ML-r²SCAN+rVV10 gives As2Ba2Sb (Cmmm, orthorhombic) an ωp of 3.32 eV.
ML-r²SCAN gives HKLaNbO5 (P4/nmm, tetragonal) (remark: without LO-TO splitting) a highest-frequency Γ mode without LO–TO splitting of 3251 1/cm.